Output of a DFT surrogate for possibly hypothetical materials (not calculations)

[ML-r²SCAN+U] monoclinic Au2FeNiO6 (P21/c, monoclinic): formation energy from the elements = -0.7 eV per atom
[ML-r²SCAN] Ba4B2Pd3O (Imm2): formation energy from the elements = -0.8 eV per atom
[ML-r²SCAN] orthorhombic ordered Ba5Al0.8InGa1.2 (Immm, orthorhombic): formation energy from the elements = -0.3 eV per atom
[ML-r²SCAN+rVV10] trigonal NiSTe (P3m1, trigonal): formation energy from the elements = -0.3 eV per atom
[ML-r²SCAN] orthorhombic magnesium sulfite (MgSO3) (Pnma, orthorhombic): formation energy from the elements = -2.0 eV per atom
[ML-r²SCAN] rhombohedral CuLaNiY (R3m, rhombohedral): formation energy from the elements = -0.2 eV per atom
[ML-r²SCAN] tetragonal Mo5ScW4 (P4/mmm, tetragonal): formation energy from the elements = 0.0 eV per atom
[ML-r²SCAN+U+rVV10] triclinic BaF17Fe4Mn2 (P1, triclinic): formation energy from the elements = -2.9 eV per atom
[ML-r²SCAN+U+rVV10] Cs2Mo2Pb3O10 (P63/mmc): formation energy from the elements = -1.8 eV per atom
[ML-r²SCAN+U] Ba8Cu4(AsO4)7(PO4) (Pm): formation energy from the elements = -2.2 eV per atom
[ML-r²SCAN] monoclinic BIrNbPd7Y (P2/c, monoclinic): formation energy from the elements = -0.5 eV per atom
[ML-r²SCAN] orthorhombic CaNi2Sn10 (Cmcm, orthorhombic): formation energy from the elements = -0.1 eV per atom